# Machine-learning estimates for known or invented materials (not calculations)

[ML-r²SCAN] LaCoSi (Pnma): lattice vibrational free energy at 1000 K = -378 meV per atom